ML-DFT (r2SCAN) gives amorphous (Al2O3)0.24(SiO2)0.36(SrO)0.307(Y2O3)0.093 (remark: a learned potential made the glass) a predicted energy gap including band tails of 4.30 eV.
ML-hybrid DFT (HSE06) predicts that amorphous Ga30Te48S22 (at.%) (remark: a learned potential made the glass) has a predicted energy gap excluding band tails of 1.61 eV.
ML-DFT (r2SCAN) predicts that amorphous Si61La26Sr9Y4 oxynitride with 40% N (remark: a learned potential made the glass) has a predicted energy gap including band tails of 3.20 eV.
ML-hybrid DFT (HSE06) predicts that amorphous Si13Sb12Se75 (at.%) (remark: a learned potential made the glass) has a predicted energy gap excluding band tails of 2.08 eV.
ML-hybrid DFT (HSE06) predicts that amorphous Se30Si5S65 (remark: a learned potential made the glass) has a predicted energy gap excluding band tails of 2.91 eV.
ML-hybrid DFT (HSE06) gives amorphous (SiO2)0.592(Al2O3)0.275(La2O3)0.134 (remark: a learned potential made the glass) a predicted energy gap including band tails of 5.62 eV.
ML-r2SCAN+D3 predicts that amorphous Si27As22Te33Se18 (at.%) (remark: a learned potential made the glass) has a predicted energy gap excluding band tails of 1.46 eV.
ML-DFT (r2SCAN) predicts that amorphous (MgO)0.917(Ta2O5)0.042(TiO2)0.042 (remark: a learned potential made the glass) has a predicted energy gap including band tails of 3.51 eV.
ML-hybrid DFT (HSE06) predicts that amorphous Ge0.5Sr0.5O1.11N0.26 (remark: a learned potential made the glass) has a predicted energy gap including band tails of 3.68 eV.
ML-hybrid DFT (HSE06) gives amorphous (Al2O3)0.461(SiO2)0.297(Ta2O5)0.102(TiO2)0.141 (remark: a learned potential made the glass) a predicted energy gap including band tails of 4.61 eV.
ML-DFT (r2SCAN) gives amorphous Si0.81Sr0.16Ti0.03O1.12N0.48 (remark: a learned potential made the glass) a predicted energy gap including band tails of 2.56 eV.
ML-hybrid DFT (HSE06) predicts that amorphous Ge32Sb10Te22Se36 (at.%) (remark: a learned potential made the glass) has a predicted energy gap excluding band tails of 1.61 eV.
ML-r2SCAN+D3 gives amorphous Ga20Te51Se29 (at.%) (remark: a learned potential made the glass) a predicted energy gap excluding band tails of 1.01 eV.
ML-hybrid DFT (HSE06) gives amorphous Si0.76Sr0.15Mg0.09O1.415N0.23 (remark: a learned potential made the glass) a predicted energy gap including band tails of 4.70 eV.
ML-hybrid DFT (HSE06) predicts that amorphous Si0.73La0.27O1.676N0.126 (remark: a learned potential made the glass) has a predicted energy gap including band tails of 5.08 eV.
ML-hybrid DFT (HSE06) gives amorphous (Al2O3)0.323(SiO2)0.496(Y2O3)0.18 (remark: a learned potential made the glass) a predicted energy gap including band tails of 5.60 eV.
ML-hybrid DFT (HSE06) gives amorphous Sn61Sb11Se13S15 (at.%) (remark: a learned potential made the glass) a predicted energy gap excluding band tails of 1.40 eV.
ML-DFT (r2SCAN) gives amorphous (GeO2)0.842(Ta2O5)0.093(TiO2)0.066 (remark: a learned potential made the glass) a predicted energy gap including band tails of 3.78 eV.
ML-hybrid DFT (HSE06) predicts that amorphous (MgO)0.684(Al2O3)0.283(Ta2O5)0.033 (remark: a learned potential made the glass) has a predicted energy gap including band tails of 4.83 eV.
ML-r2SCAN+D3 predicts that amorphous Ga31Ge45Se24 (at.%) (remark: a learned potential made the glass) has a predicted energy gap excluding band tails of 1.53 eV.
ML-DFT (r2SCAN) predicts that amorphous (MgO)0.758(La2O3)0.18(Ta2O5)0.062 (remark: a learned potential made the glass) has a predicted energy gap including band tails of 3.80 eV.
ML-hybrid DFT (HSE06) gives amorphous Si0.74Sr0.22Ti0.04O1.124N0.437 (remark: a learned potential made the glass) a predicted energy gap including band tails of 3.65 eV.
ML-hybrid DFT (HSE06) predicts that amorphous Ge30Sb16Se20Te34 (remark: a learned potential made the glass) has a predicted energy gap excluding band tails of 1.39 eV.
ML-DFT (r2SCAN) gives amorphous (Ta2O5)0.416(La2O3)0.354(SiO2)0.23 (remark: a learned potential made the glass) a predicted energy gap including band tails of 4.04 eV.
ML-hybrid DFT (HSE06) predicts that amorphous Ga31Al14As14Te41 (at.%) (remark: a learned potential made the glass) has a predicted energy gap excluding band tails of 1.93 eV.
ML-hybrid DFT (HSE06) predicts that amorphous Ge22Ga5Te45Se28 (remark: a learned potential made the glass) has a predicted energy gap excluding band tails of 1.52 eV.
ML-DFT (r2SCAN) predicts that amorphous (SiO2)0.883(Sc2O3)0.084(La2O3)0.034 (remark: a learned potential made the glass) has a predicted energy gap including band tails of 4.47 eV.
ML-hybrid DFT (HSE06) predicts that amorphous Ge28Sb15Te31Se26 (at.%) (remark: a learned potential made the glass) has a predicted energy gap excluding band tails of 1.49 eV.
ML-hybrid DFT (HSE06) predicts that amorphous As34Ge14Ga15S26Te11 (remark: a learned potential made the glass) has a predicted energy gap excluding band tails of 1.84 eV.
ML-r2SCAN+D3 gives amorphous Ga16Sb84 (at.%) (remark: a learned potential made the glass) a predicted energy gap excluding band tails of 1.08 eV.
ML-DFT (r2SCAN) predicts that amorphous (Y2O3)0.547(Al2O3)0.34(SiO2)0.113 (remark: a learned potential made the glass) has a predicted energy gap including band tails of 4.22 eV.
ML-hybrid DFT (HSE06) predicts that amorphous Ga8Ge5Te87 (at.%) (remark: a learned potential made the glass) has a predicted energy gap excluding band tails of 1.18 eV.